# Learned estimates of DFT results for materials that may not exist

With ML-DFT (r2SCAN), we obtain for Ca2AlGeN (P21) an energy offset of the second conduction band from the first of 0.1 eV.
With ML-DFT (r2SCAN), we obtain for betaII-Li2ZnSiO4 an energy offset of the second conduction band from the first of 2.4 eV.
Calculations on LiSnF5 (Cm) with ML-DFT (r2SCAN) yield an energy offset of the second conduction band from the first of 3.4 eV.
Calculations on K2ZnGeO4 (Pmn21) with ML-DFT (r2SCAN) yield an energy offset of the second conduction band from the first of 2.3 eV.
With ML-DFT (r2SCAN), we obtain for Na3Zn(CO3)2Cl (Fd-3) an energy offset of the second conduction band from the first of 0.7 eV.
With ML-r2SCAN+rVV10, we obtain for Sr8As4OF2 (I4/mmm) an energy offset of the second conduction band from the first of 0.1 eV.
Calculations on LiMgP (P4/nmm) with ML-DFT (r2SCAN) yield an energy offset of the second conduction band from the first of 0.2 eV.
With ML-DFT (r2SCAN), we obtain for CoGeSe (Pbca) an energy offset of the second conduction band from the first of 0.0 eV.
With ML-DFT (r2SCAN), we obtain for Li3VOS3 (Cc) an energy offset of the second conduction band from the first of 0.0 eV.
Calculations on CaAg2ZrF8 (Pmn21) with ML-DFT (r2SCAN) yield an energy offset of the second conduction band from the first of 0.9 eV.
Calculations on (NF4)(AsF4) (Pbcm) with ML-r2SCAN+rVV10 yield an energy offset of the second conduction band from the first of 0.0 eV.
With ML-r2SCAN+rVV10, we obtain for BeICl (C2/m) an energy offset of the second conduction band from the first of 0.3 eV.
With ML-r2SCAN+rVV10, we obtain for Hg3O2I2 (C2/c) an energy offset of the second conduction band from the first of 1.2 eV.
With ML-r2SCAN+rVV10, we obtain for C15H14F2O3S (P-1) an energy offset of the second conduction band from the first of 0.1 eV.
With ML-r2SCAN+rVV10, we obtain for C10H10Na2N2OS (P-1) an energy offset of the second conduction band from the first of 0.1 eV.
Calculations on LiSr3NbO6 (R-3c) with ML-DFT (r2SCAN) yield an energy offset of the second conduction band from the first of 0.1 eV.
Calculations on C6H16AuBF4N4 (C2/c) with ML-r2SCAN+rVV10 yield an energy offset of the second conduction band from the first of 0.2 eV.
With ML-r2SCAN+rVV10, we obtain for Sr3Te2Se (P-3m1) an energy offset of the second conduction band from the first of 1.5 eV.
Calculations on C4H6Al4 (P21/c) with ML-r2SCAN+rVV10 yield an energy offset of the second conduction band from the first of 0.1 eV.
With ML-r2SCAN+rVV10, we obtain for OH4SO7 (P21) an energy offset of the second conduction band from the first of 0.7 eV.
With ML-DFT (r2SCAN), we obtain for Li3O(NO2) (I4cm) an energy offset of the second conduction band from the first of 0.0 eV.
Calculations on Be15Al5P5H8N12O5 (P-1) with ML-r2SCAN+rVV10 yield an energy offset of the second conduction band from the first of 0.3 eV.
With ML-DFT (r2SCAN), we obtain for Rb2HgSn (Cmcm) an energy offset of the second conduction band from the first of 0.2 eV.
With ML-r2SCAN+rVV10, we obtain for Sr2Ca2Sb2O (I4/mmm) an energy offset of the second conduction band from the first of 0.9 eV.
Calculations on KAsClF3 (P-1) with ML-DFT (r2SCAN) yield an energy offset of the second conduction band from the first of 0.1 eV.
Calculations on K2SrV2O7 (C2/c) with ML-DFT (r2SCAN) yield an energy offset of the second conduction band from the first of 0.0 eV.
With ML-DFT (r2SCAN), we obtain for Sc2TeO6 (P42/mnm) an energy offset of the second conduction band from the first of 0.4 eV.
With ML-DFT (r2SCAN), we obtain for Ac2SiSnMoPbO12 (I-4) an energy offset of the second conduction band from the first of 1.3 eV.
Calculations on C34H35Sn3O2 (R32) with ML-r2SCAN+rVV10 yield an energy offset of the second conduction band from the first of 0.2 eV.
With ML-DFT (r2SCAN), we obtain for K4YPaF12 (Cmcm) an energy offset of the second conduction band from the first of 0.0 eV.
With ML-DFT (r2SCAN), we obtain for RbNiAlH6 (P1) an energy offset of the second conduction band from the first of 1.8 eV.
Calculations on KZnSb (P-6m2) with ML-r2SCAN+rVV10 yield an energy offset of the second conduction band from the first of 0.6 eV.